Predictions of a model fitted to DFT for materials that may not exist.

With ML-r²SCAN, we obtain for a neutral missing O atom in rhombohedral Pb$_{4}$PtRh$_{3}$O$_{14}$ in R$\bar{3}$m (O-rich) a formation energy of 0.28 eV.
With ML-r²SCAN, we obtain for a neutral missing Ca atom in orthorhombic CaAl$_{2}$Se$_{4}$ in Fddd (Ca-rich) a formation energy of 6.87 eV.
With ML-r²SCAN, we obtain for a neutral missing Mg atom in trigonal Li$_{2}$Sc$_{3}$MgB$_{3}$ in P$\bar{3}$m1 (Mg-rich) a formation energy of 1.04 eV.
Calculations on a neutral Ca vacancy in CaSnGe2O7 in C2 (Ca-rich) with ML-r²SCAN yield a formation energy of 11.40 eV.
With ML-r2SCAN+rVV10, we obtain for a neutral missing Te atom in rhombohedral KSrCaTmTe$_{4}$ in R3m (Te-rich) a formation energy of 4.40 eV.
Calculations on a neutral missing Ca atom in orthorhombic Ca$_{6}$Ag$_{2}$Zn in Fmmm (Ca-rich) with ML-r²SCAN yield a formation energy of 1.19 eV.
Calculations on a neutral N monovacancy in PbBa<sub>3</sub>N in No. 12 (at the N-rich extreme) with ML-r²SCAN yield a formation energy of 1.09 eV.
Calculations on a neutral Be vacancy in BeIn2Te4 in I-4 (Be-rich) with ML-r2SCAN+rVV10 yield a formation energy of 2.23 eV.
Calculations on a neutral Sr vacancy in SrSiB2Se6 in P1 (Sr-rich) with ML-r²SCAN yield a formation energy of 6.36 eV.
With ML-r²SCAN, we obtain for a neutral missing Y atom in tetragonal Y$_{4}$FeSi in P4/mcc (Y-rich) a formation energy of 2.05 eV.
Calculations on a neutral missing Se atom in rhombohedral Sr$_{2}$Hg$_{2}$As$_{2}$Se in R$\bar{3}$m (Se-rich) with ML-r2SCAN+rVV10 yield a formation energy of 4.20 eV.
Calculations on a neutral missing Nb atom in triclinic BaCoNb$_{2}$O$_{7}$ in P$\bar{1}$ (Nb-rich) with ML-r2SCAN+U yield a formation energy of 11.94 eV.